Surrogate-model predictions

## P6/mmm AlB2(0001) on P63/mmc MoS2(0001)
estimated r2SCAN+rVV10 results
remark: this method failed a lab check: work of separation
work of separation (WoS): 0.48 J/m^2

## Fd-3m ZrMo2(100) on Pm-3m AuZn(111)
estimated r2SCAN+rVV10 results
work of separation (WoS): 3.72 J/m^2

## iridium oxide (101) [P4$_2$/mnm]/ditantalum nitride (0001) [P$\bar{3}$1m]
estimated r2SCAN+rVV10 results
work of separation (WoS): 6.3 J/m^2

## LaRu$_2$ (111) [Fd$\bar{3}$m]/yttrium disilicide (001) [I4$_1$/amd]
estimated r2SCAN+rVV10 results
work of separation (WoS): 2.91 J/m^2

## molybdenum phosphide (10$\bar{1}$1) [P$\bar{6}$m2]/LiPd (0001) [P$\bar{6}$m2]
estimated r2SCAN+rVV10 results
work of separation (WoS): 2.99 J/m^2

## Pd$_4$Se (100) [P$\bar{4}$2$_1$c]/niobium-tin (110) [Pm$\bar{3}$n]
estimated r2SCAN+rVV10 results
work of separation (WoS): 5.25 J/m^2

## Fm-3m Ir(100) on I4/mcm V5Si3(110)
estimated r2SCAN+rVV10 results
work of separation (WoS): 6.13 J/m^2

## Ti$_2$GaC (0001) [P6$_3$/mmc]/lead metaantimonate (11$\bar{2}$0) [P$\bar{3}$1m]
estimated r2SCAN+rVV10 results
remark: this method failed a lab check: work of separation
work of separation (WoS): 5.06 J/m^2